Machine-learning estimates, not calculations

According to ML-HSE06, the Re_In-Si_Ga complex in crystalline InGaZnO4, with Ga and Zn ordered in rows has a E_B (neutral) of 0 eV.
At the estimated HSE06 level, the nearest-neighbour pair of one Nb atom in place of a host Ga atom and a single O interstitial in β-Ga2O3 (remark: shallow levels aren't counted) shows a (+2/0) level measured from the valence band maximum of 2.14 eV.
According to ML-predicted r2SCAN, interstitially diffusing N with charge +3 in Al2O3 (θ-phase) has a migration barrier of 1.16 eV.
At the surrogate HSE06 level, the Mg_Zr-Ta_Hf complex in HfZrO4 [Pc] (an ordered alloy) shows a binding energy (positive if they attract) (Mg_Zr(-2) + Ta_Hf(+1) → Mg_Zr–Ta_Hf(-1)) of 0.47 eV.